# Approximate values from a learned model (not first-principles results)

ML-r2SCAN with HSE06 band edges run on VB on BP(110) (remark: this method failed a lab check) finished: n-type SBH = 1.3 eV